Neural-network predictions for possibly hypothetical materials (not calculations):

LaMo₅HN₄ (Fm-3m) by ML-r2SCAN, quasi-harmonic to first order → α_V/3 at room temperature (r2SCAN) 6.6 10⁻⁶/K
NNi₄Zn₈ (I4/mmm) by ML-r2SCAN, quasi-harmonic to first order → α_V/3 at room temperature (r2SCAN) 14.3 10⁻⁶/K
CaFe2O4-type BaLa₂O₄ by ML-r2SCAN, quasi-harmonic to first order → α_V/3 at room temperature (r2SCAN) 12.4 10⁻⁶/K
MgPd2Sb (Fm-3m) by ML-r2SCAN, quasi-harmonic to first order → α_V/3 at room temperature (r2SCAN) 22.1 10⁻⁶/K
La₃Zr₂Ni₃₀Ge₈B₁₂ (P6/mmm) by ML-r2SCAN, quasi-harmonic to first order → α_V/3 at room temperature (r2SCAN) 10.4 10⁻⁶/K
LiPdSn (P6₃/mmc) by ML-r2SCAN, quasi-harmonic to first order → α_V/3 at room temperature (r2SCAN) 21.3 10⁻⁶/K
Mg₂ZrO₄ (Pbam) by ML-r2SCAN, quasi-harmonic to first order → α_V/3 at room temperature (r2SCAN) 11.2 10⁻⁶/K
SrBe4O5 (Pnna) by ML-DFT-r2SCAN → average linear thermal expansivity at room temperature 8.1 10⁻⁶/K